Compound; Space group; Theory; Elastic shear modulus [GPa]
tetragonal TiGdPt4Zn2; P4/mmm; ML-DFT-r2SCAN; 51